melt-quenched amorphous Ge–Te–Se (34 at.% Ge, 56 at.% Te and 10 at.% Se) was studied in ML-r2SCAN with HSE06's shift (remark: a learned potential made the glass; this method failed a lab check), where its predicted Tauc band gap equals 0.56 eV.

amorphous Al74Sr14Hf12 oxynitride with 31% N was studied in ML-r2SCAN with HSE06's shift (remark: a learned potential made the glass; this method failed a lab check), where its predicted Tauc band gap equals 4.34 eV.

Within ML-r2SCAN with HSE06's shift, melt-quenched amorphous Sn–Ge–S (10 at.% Sn, 22 at.% Ge and 68 at.% S) (remark: a learned potential made the glass; this method failed a lab check) is found to have a predicted Tauc band gap of 2.01 eV.

melt-quenched amorphous aluminum lanthanum yttrium oxide (Al0.83La0.09Y0.08O1.5) was studied in ML-r2SCAN with HSE06's shift (remark: a learned potential made the glass; this method failed a lab check), where its predicted Tauc band gap equals 6.20 eV.

melt-quenched amorphous LaBGeOx (La:B:Ge = 66:19:15) was studied in ML-r2SCAN with HSE06's shift (remark: a learned potential made the glass; this method failed a lab check), where its predicted Tauc band gap equals 5.39 eV.

amorphous La59Bi41 oxynitride with 39% N was studied in ML-r2SCAN with HSE06's shift (remark: a learned potential made the glass; this method failed a lab check), where its predicted Tauc band gap equals 2.51 eV.

melt-quenched amorphous TiGaOx (Ti:Ga = 54:46) was studied in ML-r2SCAN with HSE06's shift (remark: a learned potential made the glass; this method failed a lab check), where its predicted Tauc band gap equals 4.21 eV.

Within ML-r2SCAN with HSE06's shift, melt-quenched amorphous TeBLaOx (Te:B:La = 49:43:8) (remark: a learned potential made the glass; this method failed a lab check) is found to have a predicted Tauc band gap of 3.85 eV.

Within ML-r2SCAN with HSE06's shift, melt-quenched amorphous tellurium hafnium tin oxide (Te0.68Hf0.21Sn0.11O2) (remark: a learned potential made the glass; this method failed a lab check) is found to have a predicted Tauc band gap of 3.67 eV.

Within ML-r2SCAN with HSE06's shift, melt-quenched amorphous BTiOx (B:Ti = 73:27) (remark: a learned potential made the glass; this method failed a lab check) is found to have a predicted Tauc band gap of 4.63 eV.

amorphous In43Zn30Te22Se5 was studied in ML-r2SCAN with HSE06's shift (remark: a learned potential made the glass; this method failed a lab check), where its predicted Tauc band gap equals 0.60 eV.

amorphous Ti68Bi23Zr9 oxide was studied in ML-r2SCAN with HSE06's shift (remark: a learned potential made the glass; this method failed a lab check), where its predicted Tauc band gap equals 3.76 eV.

Within ML-r2SCAN with HSE06's shift, melt-quenched amorphous SiLaOx (Si:La = 53:47) (remark: a learned potential made the glass; this method failed a lab check) is found to have a predicted Tauc band gap of 6.30 eV.

Within ML-r2SCAN with HSE06's shift, melt-quenched amorphous tantalum aluminum barium oxide (Al/(Ta+Al+Ba) = 0.14, Ba/(Ta+Al+Ba) = 0.09) (remark: a learned potential made the glass; this method failed a lab check) is found to have a predicted Tauc band gap of 4.77 eV.

Within ML-r2SCAN with HSE06's shift, melt-quenched amorphous NbZrOx (Nb:Zr = 57:43) (remark: a learned potential made the glass; this method failed a lab check) is found to have a predicted Tauc band gap of 4.28 eV.

melt-quenched amorphous Ga–As–Se (14 at.% Ga, 30 at.% As and 56 at.% Se) was studied in ML-r2SCAN with HSE06's shift (remark: a learned potential made the glass; this method failed a lab check), where its predicted Tauc band gap equals 1.48 eV.

amorphous Ni72Hf13Ba11Sc4 oxide was studied in ML-r2SCAN with HSE06's shift (remark: a learned potential made the glass; this method failed a lab check), where its predicted Tauc band gap equals 4.15 eV.

Within ML-r2SCAN with HSE06's shift, melt-quenched amorphous silicon tungsten aluminum oxide (W/(Si+W+Al) = 0.16, Al/(Si+W+Al) = 0.05) (remark: a learned potential made the glass; this method failed a lab check) is found to have a predicted Tauc band gap of 4.74 eV.

Within ML-r2SCAN with HSE06's shift, amorphous Sb16Se69Te15 (remark: a learned potential made the glass; this method failed a lab check) is found to have a predicted Tauc band gap of 0.98 eV.

Within ML-r2SCAN with HSE06's shift, melt-quenched amorphous CaAlSiOx (Ca:Al:Si = 53:28:19) (remark: a learned potential made the glass; this method failed a lab check) is found to have a predicted Tauc band gap of 5.59 eV.

melt-quenched amorphous Hf-Zr-O-N (cation ratio Hf:Zr = 80:20, N/(N+O) = 0.13) was studied in ML-r2SCAN with HSE06's shift (remark: a learned potential made the glass; this method failed a lab check), where its predicted Tauc band gap equals 4.08 eV.

melt-quenched amorphous ZrTaOx (Zr:Ta = 66:34) was studied in ML-r2SCAN with HSE06's shift (remark: a learned potential made the glass; this method failed a lab check), where its predicted Tauc band gap equals 4.84 eV.

amorphous Al39Si25Zr20Mg16 oxynitride with 19% N was studied in ML-r2SCAN with HSE06's shift (remark: a learned potential made the glass; this method failed a lab check), where its predicted Tauc band gap equals 4.45 eV.

amorphous Hf37Si33Al30 oxynitride with 50% N was studied in ML-r2SCAN with HSE06's shift (remark: a learned potential made the glass; this method failed a lab check), where its predicted Tauc band gap equals 3.94 eV.

Within ML-r2SCAN with HSE06's shift, amorphous Si72Co28 oxide (remark: a learned potential made the glass; this method failed a lab check) is found to have a predicted Tauc band gap of 4.67 eV.

amorphous Ge49Si17Se34 was studied in ML-r2SCAN with HSE06's shift (remark: a learned potential made the glass; this method failed a lab check), where its predicted Tauc band gap equals 0.81 eV.

amorphous Al76Na13Si11 oxide was studied in ML-r2SCAN with HSE06's shift (remark: a learned potential made the glass; this method failed a lab check), where its predicted Tauc band gap equals 5.54 eV.

Within ML-r2SCAN with HSE06's shift, amorphous Ir84Sc16 oxide (remark: a learned potential made the glass; this method failed a lab check) is found to have a predicted Tauc band gap of 3.67 eV.

Within ML-r2SCAN with HSE06's shift, melt-quenched amorphous HfZrSiScOx (Hf:Zr:Si:Sc = 41:22:19:18) (remark: a learned potential made the glass; this method failed a lab check) is found to have a predicted Tauc band gap of 5.47 eV.

Within ML-r2SCAN with HSE06's shift, amorphous Sb18Ge7Se75 (remark: a learned potential made the glass; this method failed a lab check) is found to have a predicted Tauc band gap of 1.38 eV.

melt-quenched amorphous NbTiLaZrOx (Nb:Ti:La:Zr = 46:26:24:4) was studied in ML-r2SCAN with HSE06's shift (remark: a learned potential made the glass; this method failed a lab check), where its predicted Tauc band gap equals 4.31 eV.

melt-quenched amorphous silicon tellurium oxide (Si0.68Te0.32O2) was studied in ML-r2SCAN with HSE06's shift (remark: a learned potential made the glass; this method failed a lab check), where its predicted Tauc band gap equals 4.05 eV.